Machine-learning estimates, not calculations

At the estimated HSE06 level, the (Si_C + Cuᵢ) complex in 4H-silicon carbide shows a binding energy of the complex (E_F at the VBM, positive if bound) of 0.2 eV.
According to ML-HSE06, P on N's site next to P on Si's site in beta-Si3N4 [P63/m] has a binding energy of the complex (P_N[0] + P_Si[-] ⇌ (P_N-P_Si)[-], positive if bound) of 1.69 eV.
At the surrogate HSE06 level, the (Cl_O + Znᵢ) complex in wurtzite zinc oxide [P6₃mc] shows a binding energy of the complex (Cl_O[+] + Znᵢ[2+] + 2 e⁻ ⇌ (Cl_O-Znᵢ)[+], positive if bound) of -0.62 eV.
According to ML-estimated HSE06, the (W_In + Liᵢ) complex in bixbyite indium oxide [Ia3̄] has a binding energy of the complex (W_In[3+] + Liᵢ[+] + e⁻ ⇌ (W_In-Liᵢ)[3+], positive if bound) of -0.66 eV.
At the ML-estimated HSE06 level, Cd on Si's site next to interstitial Co in diamond cubic Si [Fd-3m] shows a binding energy of the complex (Cd_Si[-] + Coᵢ[+] ⇌ (Cd_Si-Coᵢ)[0], positive if bound) of 0.95 eV.
At the surrogate HSE06 level, Fe on Hf's site next to Sr on Hf's site in monoclinic HfO2 [P21/c] shows a binding energy of the complex (neutral pair from neutral constituents, positive if bound) of 0.97 eV.
At the estimated HSE06 level, the (Ba_Zr + Be_Zr) complex in m-zirconia shows a binding energy of the complex (Ba_Zr[0] + Be_Zr[2-] ⇌ (Ba_Zr-Be_Zr)[2-], positive if bound) of 2.25 eV.
At the ML-estimated HSE06 level, P on O's site next to Te on O's site in ZrSiO4 [I41/amd] shows a binding energy of the complex (P_O[-] + Te_O[0] ⇌ (P_O-Te_O)[-], positive if bound) of 0.6 eV.
At the surrogate HSE06 level, the (Hᵢ + Naᵢ) complex in alpha-quartz silica shows a binding energy of the complex (Hᵢ[-] + Naᵢ[+] ⇌ (Hᵢ-Naᵢ)[0], positive if bound) of 1.76 eV.
At the ML-predicted HSE06 level, Al on O's site next to Ni on Al's site in alpha-Al2O3 [R-3c] shows a binding energy of the complex (Al_O[-] + Ni_Al[2-] ⇌ (Al_O-Ni_Al)[3-], positive if bound) of 0.89 eV.
According to ML-HSE06, As on Zn's site next to a vacancy of Zn in InGaZnO4 [P2/m] (an ordered alloy) has a binding energy of the complex (E_F at midgap, positive if bound) of 2.61 eV.
At the ML-predicted HSE06 level, Ag on In's site next to Be on In's site in zinc-blende InP [F-43m] shows a binding energy of the complex (Ag_In[0] + Be_In[-] + h⁺ ⇌ (Ag_In-Be_In)[0], positive if bound) of 0.31 eV.
At the estimated HSE06 level, B on Y's site next to interstitial C in cubic Y2O3 [Ia-3] shows a binding energy of the complex (B_Y[0] + Cᵢ[-] ⇌ (B_Y-Cᵢ)[-], positive if bound) of 1.82 eV.
At the ML-estimated HSE06 level, the (Hf_B + Li_B) complex in cubic boron nitride shows a binding energy of the complex (E_F at the VBM, positive if bound) of 1.01 eV.
At the ML-HSE06 level, the (Ba_B + Cl_As) complex in cubic boron arsenide shows a binding energy of the complex (Ba_B[-] + Cl_As[+] ⇌ (Ba_B-Cl_As)[0], positive if bound) of 1.85 eV.
At the estimated HSE06 level, the (Si_In + Ta_Ga) complex in CuAu-type InGaAs₂ (ordered alloy structure) shows a binding energy of the complex (Si_In[+] + Ta_Ga[+] ⇌ (Si_In-Ta_Ga)[2+], positive if bound) of -0.22 eV.
At the ML-estimated HSE06 level, the (Se_N + V_N) complex in wurtzite gallium nitride shows a binding energy of the complex (neutral pair from neutral constituents, positive if bound) of 1.23 eV.
At the ML-HSE06 level, the (Cl_Te + Kᵢ) complex in cubic zinc telluride shows a binding energy of the complex (Cl_Te[+] + Kᵢ[+] ⇌ (Cl_Te-Kᵢ)[2+], positive if bound) of -0.14 eV.
At the ML-predicted HSE06 level, the (P_Al + Hᵢ) complex in zinc blende aluminum arsenide [F4̄3m] shows a binding energy of the complex (E_F at the CBM, positive if bound) of 0.63 eV.
At the ML-estimated HSE06 level, the (S_N + Coᵢ) complex in wurtzite aluminum nitride [P6₃mc] shows a binding energy of the complex (S_N[+] + Coᵢ[+] ⇌ (S_N-Coᵢ)[2+], positive if bound) of -0.64 eV.
According to ML-estimated HSE06, C on O's site next to Ta on Sn's site in rutile SnO2 [P42/mnm] has a binding energy of the complex (neutral pair from neutral constituents, positive if bound) of 1.17 eV.
According to estimated HSE06, the (Li_La + Si_La) complex in hexagonal lanthanum oxide [P3̄m1] has a binding energy of the complex (Li_La[2-] + Si_La[-] ⇌ (Li_La-Si_La)[3-], positive if bound) of 0.23 eV.
According to ML-estimated HSE06, F on S's site next to Na on Zn's site in zinc-blende ZnS [F-43m] has a binding energy of the complex (F_S[-] + Na_Zn[-] ⇌ (F_S-Na_Zn)[2-], positive if bound) of 0.59 eV.
According to ML-predicted HSE06, the (W_Ce + Zn_Ce) complex in ceria (CeO₂) [Fm3̄m] has a binding energy of the complex (W_Ce[2+] + Zn_Ce[2-] ⇌ (W_Ce-Zn_Ce)[0], positive if bound) of 0.98 eV.
At the estimated HSE06 level, the (O_N + Zn_Si) complex in orthorhombic Si₂N₂O (disilicon dinitride oxide) [Cmc2₁] shows a binding energy of the complex (O_N[+] + Zn_Si[2-] ⇌ (O_N-Zn_Si)[-], positive if bound) of 2.95 eV.
At the ML-estimated HSE06 level, interstitial Co next to interstitial vanadium (V, which isn't a vacancy) in C [Fd-3m] shows a binding energy of the complex (Coᵢ[0] + vanadiumᵢ[-] ⇌ (Coᵢ-vanadiumᵢ)[-], positive if bound) of 2.59 eV.
According to estimated HSE06, La on Sn's site next to a vacancy of O in α-SnO [P4/nmm] has a binding energy of the complex (La_Sn[-] + V_O[+] ⇌ (La_Sn-V_O)[0], positive if bound) of 0.6 eV.
According to estimated HSE06, the (Coᵢ + Feᵢ) complex in diamond-cubic germanium [Fd3̄m] has a binding energy of the complex (Coᵢ[+] + Feᵢ[+] ⇌ (Coᵢ-Feᵢ)[2+], positive if bound) of -0.07 eV.
According to ML-estimated HSE06, the (Ge_Zr + W_Hf) complex in monoclinic HfZrO₄ (HZO) [Pc] (ordered alloy structure) has a binding energy of the complex (Ge_Zr[0] + W_Hf[0] ⇌ (Ge_Zr-W_Hf)[0], positive if bound) of 0.14 eV.
According to ML-predicted HSE06, the (F_O + Crᵢ) complex in β-gallium oxide [C2/m] has a binding energy of the complex (F_O[+] + Crᵢ[3+] ⇌ (F_O-Crᵢ)[4+], positive if bound) of -1.11 eV.
According to ML-estimated HSE06, Al on W's site next to Se on S's site in 2H-WS2 [P63/mmc] has a binding energy of the complex (Al_W[-] + Se_S[0] ⇌ (Al_W-Se_S)[-], positive if bound) of 0.02 eV.
At the ML-estimated HSE06 level, Al on Sc's site next to Zn on Sc's site in cubic Sc2O3 [Ia-3] shows a binding energy of the complex (E_F at midgap, positive if bound) of 0.2 eV.